formula, theory, remark, average number of nearest neighbors per cation
amorphous Sc66Y34 oxide, ML-r²SCAN+rVV10, a learned potential made the glass, 5.98
"amorphous Si–Y–Sr–O (26 at.% Si, 5.3 at.% Y, 4.3 at.% Sr and 64.3 at.% O)", ML-r²SCAN+rVV10, a learned potential made the glass, 4.66
"amorphous La–Al–O (25.6 at.% La, 14.4 at.% Al and 60 at.% O)", ML-r²SCAN+rVV10, a learned potential made the glass, 5.80
"amorphous Si–Sn–O (32.3 at.% Si, 1 at.% Sn and 66.7 at.% O)", ML-r²SCAN+rVV10, a learned potential made the glass, 4.02
amorphous Si65In35 oxynitride with 36% N, ML-r²SCAN+rVV10, a learned potential made the glass, 4.53
"amorphous Al–B–Si–Ca–O (15.9 at.% Al, 10.3 at.% B, 7.5 at.% Si, 6 at.% Ca and 60.3 at.% O)", ML-r²SCAN+rVV10, a learned potential made the glass, 4.24
"amorphous Hf–Si–Al–O–N (25.6 at.% Hf, 10.9 at.% Si, 2.3 at.% Al, 30.6 at.% O and 30.6 at.% N)", ML-r²SCAN+rVV10, a learned potential made the glass, 5.29
"amorphous In–O–N (43.3 at.% In, 40.3 at.% O and 16.4 at.% N)", ML-r²SCAN+rVV10, a learned potential made the glass, 5.26
"amorphous Zr–Hf–La–O–N (13.7 at.% Zr, 13 at.% Hf, 12.6 at.% La, 37.7 at.% O and 23.1 at.% N)", ML-r²SCAN+rVV10, a learned potential made the glass, 5.99
"amorphous Al–Sn–In–O (16.5 at.% Al, 16.5 at.% Sn, 3.7 at.% In and 63.3 at.% O)", ML-r²SCAN+rVV10, a learned potential made the glass, 5.34
"amorphous Si–Ti–O–N (38.7 at.% Si, 2.9 at.% Ti, 8.8 at.% O and 49.6 at.% N)", ML-r²SCAN+rVV10, a learned potential made the glass, 4.11
"amorphous Si–La–Zr–O (16.1 at.% Si, 9.8 at.% La, 9.1 at.% Zr and 65 at.% O)", ML-r²SCAN+rVV10, a learned potential made the glass, 5.49